Surrogate-model predictions

{"formula": "HfO2", "sg": "Pca21", "case": "Mo replacing a Hf atom paired with an extra, interstitial Hf atom", "xc": "ML-HSE06", "pair binding energy at total charge +2 [eV]": 1.28}
{"formula": "sapphire (Al2O3)", "case": "substitutional Be on the Al sublattice paired with a Be_Al substitution", "xc": "surrogate HSE06", "reaction energy gain for Be_Al(+1) + Be_Al(+1) → Be_Al–Be_Al(+2) [eV]": 0.71}
{"formula": "β-Ga2O3", "sg": "C2/m", "case": "La_Ga-Zn_Ga pair", "xc": "ML-estimated HSE06", "fixed-charge binding energy (q = +1) [eV]": 0.35}
{"formula": "hexagonal La2O3", "case": "Li_La-Zn_La pair", "xc": "surrogate HSE06", "Fermi-level-dependent binding energy at mid-gap [eV]": 0.07}
{"formula": "zinc-blende SiGe", "sg": "F-43m", "case": "complex of In on the Ge site and N replacing a Ge atom, an ordered alloy", "xc": "surrogate HSE06", "binding energy in the neutral charge state [eV]": 1.1}
{"formula": "orthorhombic Si2N2O", "case": "Ag on Si's site next to Nb on Si's site", "xc": "surrogate HSE06", "binding energy (positive if they attract) (Ag_Si(-2) + Nb_Si(0) → Ag_Si–Nb_Si(-2)) [eV]": 1.98}
{"formula": "β-Si3N4", "case": "S on N's site next to S on N's site", "xc": "ML-estimated HSE06", "binding energy (positive if they attract) (S_N(-1) + S_N(-1) → S_N–S_N(-2)) [eV]": 0.5}
{"formula": "B4 ZnO", "case": "Se at a site normally held by O paired with one H atom in an interstitial position at nearest-neighbour distance", "xc": "surrogate HSE06", "pair binding energy (Se_O(0) + H_i(+1) → Se_O–H_i(+1)) [eV]": 0.09}